Estimates for ideal, clean interfaces

P63/mmc Tm(0001) on Pnma PtGe(011) by estimated r2SCAN+rVV10 → work of separation 3.7 J/m²
tetragonal Sn(100)/cubic CoAl2O4(110) stack by estimated r2SCAN+rVV10 (remark: this method failed a lab check: work of separation) → work of separation 0.88 J/m²